Estimated by a model fitted to DFT

Au(100) (Fm-3m) with a Nb(100) (Im-3m) overlayer by ML-estimated r2SCAN+rVV10 => interface separation energy 4.02 J m-2
Pm(0001) (P63/mmc) with a LaTe(100) (Fm-3m) overlayer by ML-estimated r2SCAN+rVV10 => interface separation energy 1.36 J m-2
ThCl4(001) (I41/amd) with a SrS(100) (Fm-3m) overlayer by ML-estimated r2SCAN+rVV10 => interface separation energy 0.48 J m-2
Sr2NI(0001) (R-3m) with a Ba2PCl(0001) (R-3m) overlayer by ML-estimated r2SCAN+rVV10 => interface separation energy 0.68 J m-2
P6/mmm HfB2(11-20) on I4/mmm MoSi2(101) by ML-estimated r2SCAN+rVV10 => interface separation energy 3.72 J m-2
V3Sb(100) (Pm-3n) with a Mo3Al2C(100) (P4132) overlayer by ML-estimated r2SCAN+rVV10 => interface separation energy 4.69 J m-2
Mo(110)/Al2SiO5(001) interface by ML-estimated r2SCAN+rVV10 (remark: this method failed a lab check: a work of adhesion's change between two substrates) => work of interfacial separation per unit area 1.47 J m-2
ZnAl2Se4(001) (I-4) with a PrPt2(110) (Fd-3m) overlayer by ML-estimated r2SCAN+rVV10 (remark: this method failed a lab check: work of separation) => interface separation energy 1.89 J m-2
Ge(110) (Fd-3m) with a MoC(10-10) (P-6m2) overlayer by ML-estimated r2SCAN+rVV10 (remark: this method failed a lab check: work of separation) => interface separation energy 2.56 J m-2
Fm-3m Fe3Si(110) on R-3m Pt2Te3(0001) by ML-estimated r2SCAN+rVV10 => interface separation energy 1.31 J m-2
P4/nmm TaMoN(001) on P63/mcm Hf5Ge3(10-10) by ML-estimated r2SCAN+rVV10 => interface separation energy 3.28 J m-2
Pnma CaTiO3(001) on I4/mmm Bi2O2Se(103) by ML-estimated r2SCAN+rVV10 => interface separation energy 0.96 J m-2